Estimates for ideal, clean interfaces

Crystal; Method; Remark; Result
SrN₆(001)/InP(100); ML-predicted r2SCAN+rVV10; -; work of separation per unit area 0.42 J/m^2
GdScO₃(001)/Nd₂O₂Se(011̄1); ML-predicted r2SCAN+rVV10; -; work of separation per unit area 1.31 J/m^2
ZrO₂(001) (tetragonal zirconia structure)–Tl(0001) interface; ML-predicted r2SCAN+rVV10; this method failed a lab check: a work of adhesion's change between two substrates; interface separation energy 0.47 J/m^2
Re(0001)/Nb₄N₅(001); ML-predicted r2SCAN+rVV10; -; work of separation per unit area 2.72 J/m^2